Machine-learning estimates, not calculations

ML-predicted r2SCAN+rVV10 run on cubic Ir(100) grown on orthorhombic IrSi(010) finished: work per unit area to separate the interface into two free surfaces = 4.78 J/m^2
ML-predicted r2SCAN+rVV10 run on P63/mmc Tm(0001) on P63/mmc SrCuAs(10-10) (remark: this method failed a lab check: work of separation) finished: work per unit area to separate the interface into two free surfaces = 2.06 J/m^2
ML-predicted r2SCAN+rVV10 run on 3C-Ag(111) grown on rhombohedral MnTiO3(10-14) (remark: this method failed a lab check: work of separation) finished: work per unit area to separate the interface into two free surfaces = 0.82 J/m^2
ML-predicted r2SCAN+rVV10 run on Sr(111) on OsO2(110) (rutile structure) (remark: this method has passed no lab check, and failed one on pairs that react) finished: reversible work per unit area to separate the interface into two free surfaces = 2.94 J/m^2
ML-predicted r2SCAN+rVV10 run on cubic GaAs(100) grown on B2 TlCl(110) finished: work per unit area to separate the interface into two free surfaces = 0.59 J/m^2
ML-predicted r2SCAN+rVV10 run on cubic ZnAl2O4(110) grown on orthorhombic Sr2Ta2O7(010) finished: work per unit area to separate the interface into two free surfaces = 1.16 J/m^2
ML-predicted r2SCAN+rVV10 run on Im-3m Nb(111) on F-43m GaAs(110) (remark: this method failed a lab check: work of separation) finished: work per unit area to separate the interface into two free surfaces = 3.09 J/m^2
ML-predicted r2SCAN+rVV10 run on hexagonal V2AlC(0001) grown on tetragonal Rb2HgO2(101) (remark: this method failed a lab check: work of separation) finished: work per unit area to separate the interface into two free surfaces = 2.64 J/m^2
ML-predicted r2SCAN+rVV10 run on tetragonal AlGaAs2(100) [zincblende (110)] grown on tetragonal InGaAs2(100) [zincblende (110)] finished: work per unit area to separate the interface into two free surfaces = 1.71 J/m^2
ML-predicted r2SCAN+rVV10 run on rhombohedral KDyS2(0001) grown on cubic InP(111)B finished: work per unit area to separate the interface into two free surfaces = 0.56 J/m^2
ML-predicted r2SCAN+rVV10 run on TaN(10-10) [P-6m2] grown on cubic La(100) finished: work per unit area to separate the interface into two free surfaces = 2.67 J/m^2
ML-predicted r2SCAN+rVV10 run on cubic Ge(111) grown on trigonal MgI2(0001) finished: work per unit area to separate the interface into two free surfaces = 0.35 J/m^2
ML-predicted r2SCAN+rVV10 run on fcc Cu(100) grown on cubic RuTe2(110) (remark: this method failed a lab check: work of separation) finished: work per unit area to separate the interface into two free surfaces = 2.01 J/m^2
ML-predicted r2SCAN+rVV10 run on P-3m1 ZrTe2(0001) on I41/a HfGeO4(001) (remark: this method failed a lab check: work of separation) finished: work per unit area to separate the interface into two free surfaces = 0.27 J/m^2
ML-predicted r2SCAN+rVV10 run on P2/c InNbO4(010) on P63/mmc LiO(0001) finished: work per unit area to separate the interface into two free surfaces = 1.08 J/m^2
ML-predicted r2SCAN+rVV10 run on hexagonal InN(11-20) grown on monoclinic BaBiO3(10-1) finished: work per unit area to separate the interface into two free surfaces = 1.4 J/m^2
ML-predicted r2SCAN+rVV10 run on B2 PrHg(110) grown on tetragonal TaAs(103) finished: work per unit area to separate the interface into two free surfaces = 1.88 J/m^2
ML-predicted r2SCAN+rVV10 run on hexagonal Re(0001) grown on hexagonal SrPd5(0001) finished: work per unit area to separate the interface into two free surfaces = 4.51 J/m^2
ML-predicted r2SCAN+rVV10 run on cubic ScAl3(100) grown on tetragonal TiGa3(001) finished: work per unit area to separate the interface into two free surfaces = 2.94 J/m^2
ML-predicted r2SCAN+rVV10 run on P6422 TaSi2(0001) on Pnma BiF3(101) (remark: this method failed a lab check: work of separation) finished: work per unit area to separate the interface into two free surfaces = 1.26 J/m^2
ML-predicted r2SCAN+rVV10 run on Al(001) on SrSnO3(001) (orthorhombic perovskite structure) (remark: this method failed a lab check: a work of adhesion's change between two substrates) finished: reversible work per unit area to separate the interface into two free surfaces = 2.47 J/m^2
ML-predicted r2SCAN+rVV10 run on FeB-type TiB(001) grown on monoclinic GaTe(20-1) (remark: this method failed a lab check: work of separation) finished: work per unit area to separate the interface into two free surfaces = 0.95 J/m^2
ML-predicted r2SCAN+rVV10 run on cubic SrCl2(110) grown on trigonal SrMg2N2(10-11) finished: work per unit area to separate the interface into two free surfaces = 0.4 J/m^2
ML-predicted r2SCAN+rVV10 run on β-Mn-type Mo3Al2C(100) grown on cubic MgTe2(100) (remark: this method failed a lab check: work of separation) finished: work per unit area to separate the interface into two free surfaces = 1.88 J/m^2